At the ML-DFT (r2SCAN) level, Nb3SeI3Cl4 in P3m1 shows a r2SCAN electronic dielectric constant of 6.51.
According to ML-DFT (r2SCAN), ordered Mg0.8Cd0.2Se in I-4 has a r2SCAN electronic dielectric constant of 4.58.
At the ML-DFT (r2SCAN) level, Ba2Sr2AsSbH2 in P21/m shows a r2SCAN electronic dielectric constant of 7.19.
According to ML-r2SCAN and HSE06, La2BeTiO6 in P21/c has an electronic contribution to the dielectric constant of 4.74.
At the ML-r2SCANh level, Ba4Si11O26 in P1 shows an electronic contribution to the dielectric constant of 2.54.
At the ML-DFT (r2SCAN) level, ordered Zn0.5Hg0.5In3As3Se in R3m shows a r2SCAN electronic dielectric constant of 12.3.
According to ML-hybrid DFT (HSE06), Si2As2O7 in P-1 has an electronic contribution to the dielectric constant of 2.69.
At the ML-DFT (r2SCAN) level, Li4CoFeS4 in I222 shows a r2SCAN electronic dielectric constant of 5.74.